Estimates from a network trained on simulations (not first-principles results):

Fe5ZrGe (P63/mmc), Ge vacancy hopping, path: the easiest by ML-r²SCAN on a learned potential's paths -> migration energy 1.54 eV
MgBaSe2 (P-4m2), Se migration by the interstitial mechanism, path: the easiest by ML-r²SCAN+rVV10 on a learned potential's paths -> migration energy 0.37 eV